A fitted model's guesses for real and hypothetical materials (not first-principles results):

* amorphous Si56Hf44 (ρ = 2.618 g/cm³): ML-r2SCAN+rVV10 (remark: a learned potential made the glass) Young's modulus 156 GPa
* monolayer Bi2Te3 on Co(0001): ML-r2SCAN+rVV10 ideal work of separation (unrelaxed) 1.4 J m-2